ML-r2SCAN gives a-Hf0.57Si0.33Ba0.1Ox (remark: a learned potential made the glass) an ε(0) of 12. ML-r2SCAN predicts that amorphous Ge22Te56Se22 (remark: a learned potential made the glass) has an ε(0) of 20. ML-r2SCAN predicts that a-Zr–As–S (50 at.% Zr, 6 at.% As and 44 at.% S) (remark: a learned potential made the glass) has an ε(0) of 20. ML-r2SCAN predicts that a-SiNH (atomic ratio Si:N:H = 49:15:36, 2.090 g/cm3) (remark: a learned potential made the glass) has an ε(0) of 10. ML-r2SCAN predicts that amorphous zirconium titanium oxide (Ti/(Zr+Ti) = 0.07) (remark: a learned potential made the glass) has an ε(0) of 24. ML-r2SCAN predicts that a-Te0.49Si0.28Ti0.17Ba0.06Ox (remark: a learned potential made the glass) has an ε(0) of 15. ML-r2SCAN predicts that a-P0.71Pb0.13Sr0.11La0.05Ox (remark: a learned potential made the glass) has an ε(0) of 8. ML-r2SCAN predicts that amorphous Si54Al36La10 oxynitride with 15% N (remark: a learned potential made the glass) has an ε(0) of 8. ML-r2SCAN gives a-InLuAlGaOx (In:Lu:Al:Ga = 45:26:22:7) (remark: a learned potential made the glass) an ε(0) of 14. ML-r2SCAN predicts that amorphous hafnium lanthanum barium oxynitride (Hf0.4La0.37Ba0.23O1.295N0.193) (remark: a learned potential made the glass) has an ε(0) of 20. ML-r2SCAN predicts that a-Si0.46Hf0.44Y0.1Ox (remark: a learned potential made the glass) has an ε(0) of 10. ML-r2SCAN gives a-W–Sb–Te–Se (16 at.% W, 4 at.% Sb, 58 at.% Te and 22 at.% Se) (remark: a learned potential made the glass) an ε(0) of 23. ML-r2SCAN predicts that a-TiAlOx (Ti:Al = 87:13) (remark: a learned potential made the glass) has an ε(0) of 28. ML-r2SCAN gives Fe–B metallic glass (62 at.% Fe and 38 at.% B, 2.151 g/cm3) (remark: a learned potential made the glass) an ε(0) of 13. ML-r2SCAN predicts that a-Zn–As–Se (8 at.% Zn, 28 at.% As and 64 at.% Se) (remark: a learned potential made the glass) has an ε(0) of 11. ML-r2SCAN gives amorphous SiLaBOxNy (Si:La:B = 79:16:5, O:N = 78:22) (remark: a learned potential made the glass) an ε(0) of 8. ML-r2SCAN gives a-Zn0.57Zr0.16Sn0.15Ga0.12Ox (remark: a learned potential made the glass) an ε(0) of 15. ML-r2SCAN gives a-Zn0.46Ga0.33Si0.21Ox (remark: a learned potential made the glass) an ε(0) of 10. ML-r2SCAN predicts that amorphous Si51B39Al10 oxynitride with 23% N (remark: a learned potential made the glass) has an ε(0) of 4.6. ML-r2SCAN predicts that amorphous Ti62W20Zr15Si3 oxide (remark: a learned potential made the glass) has an ε(0) of 22. ML-r2SCAN gives a-In0.49Bi0.26Zn0.25Ox (remark: a learned potential made the glass) an ε(0) of 19. ML-r2SCAN gives a-La–As–Te (24 at.% La, 11 at.% As and 65 at.% Te) (remark: a learned potential made the glass) an ε(0) of 27. ML-r2SCAN gives a-In0.47Sn0.29Si0.24Ox (remark: a learned potential made the glass) an ε(0) of 13. ML-r2SCAN gives a-B0.4Zn0.35Si0.25Ox (remark: a learned potential made the glass) an ε(0) of 6.3. ML-r2SCAN gives a-In0.49Zn0.41W0.1Ox (remark: a learned potential made the glass) an ε(0) of 16. ML-r2SCAN predicts that amorphous Si76Ca14B10 oxynitride with 8% N (remark: a learned potential made the glass) has an ε(0) of 5.4. ML-r2SCAN gives a-Ga–Zr–Ge–Se (16 at.% Ga, 16 at.% Zr, 34 at.% Ge and 34 at.% Se) (remark: a learned potential made the glass) an ε(0) of 22. ML-r2SCAN predicts that a-Hf0.56Ba0.33Ti0.11Ox (remark: a learned potential made the glass) has an ε(0) of 16. ML-r2SCAN gives a-Ge–Te–Se (27 at.% Ge, 16 at.% Te and 57 at.% Se) (remark: a learned potential made the glass) an ε(0) of 10. ML-r2SCAN predicts that a-Si0.42Al0.41Nb0.17Ox (remark: a learned potential made the glass) has an ε(0) of 6.9. ML-r2SCAN gives a-Si0.6Ba0.36Y0.04Ox (remark: a learned potential made the glass) an ε(0) of 9. ML-r2SCAN gives amorphous Mg40Ni39Bi14Si7 oxide (remark: a learned potential made the glass) an ε(0) of 13.